Estimated by a model fitted to DFT

{"formula": "4H-SiC", "case": "complex formed by Ge substituting for Si and vanadium substituting for C", "xc": "ML-estimated HSE", "E_bind for (Ge_Si–vanadium_C)[−1] from Ge_Si[0] + vanadium_C[−1] (> 0 is attractive) [eV]": 0.17}
{"formula": "monoclinic ZrO2", "sg": "P21/c", "case": "Cd on Zr's site next to Sc on Zr's site", "xc": "surrogate HSE", "E_bind for Fermi level at the conduction band minimum (> 0 is attractive) [eV]": -0.27}
{"formula": "m-HfO2", "case": "Be_Hf–Li_Hf pair", "xc": "ML-predicted HSE", "E_bind for neutral defects (> 0 is attractive) [eV]": 1.58}
{"formula": "wurtzite AlN", "sg": "P63mc", "case": "Sc_Al–Sn_Al pair", "xc": "surrogate HSE", "E_bind for (Sc_Al–Sn_Al)[+1] from Sc_Al[0] + Sn_Al[+1] (> 0 is attractive) [eV]": -0.02}